Output of a DFT surrogate for real and hypothetical materials (not first-principles results):

ML-r2SCAN run on (10-12)-oriented MoAl2 surface in P6/mmm finished: E_vac − E_F = 4.32 eV
an ML model of a learned potential run on amorphous Mg11S62Sb27 finished: density (d) = 3.66 g/cm³
ML-HSE06 run on ScInW2O8 in P-3m1 finished: high-frequency dielectric constant = 3.29
ML-r²SCAN+U run on ZnMn6O7 in R3, (21-34) surface finished: E_surf = 1.07 J/m²
ML-r2SCAN run on Au3Bi in P-3m1 finished: enthalpy of formation = 0.07 eV/atom
ML-r²SCAN+rVV10 run on Fr3RbS2 in P-4m2 finished: CBM effective mass = 0.31 m_0
ML-r2SCAN run on 4H-SiC(000-1) covered by TiN finished: interfacial energy σ = 1.19 J/m²
ML-r2SCAN run on CaScAs in I4/mmm, neutral As vacancy, As-rich chemical potentials finished: energy of formation = 4.56 eV
ML-r²SCAN with HSE06 band edges run on Tm on GaN(0001) (remark: this method failed a lab check; 4f levels left out) finished: Schottky barrier to the conduction band = 1.18 eV
ML-r2SCAN run on Al2O3 covered by Lu3Au (remark: a learned potential made the glass) finished: ideal work of separation with unrelaxed surfaces = 3.79 J/m²
ML-r2SCAN run on Ba3Mg2Zn7Cu28Ag in P2/m finished: predicted energy band gap = 0.00 eV
ML-r2SCAN run on Rb2InH5 in P4/mmm finished: hole effective mass m_p* = 0.63 m_0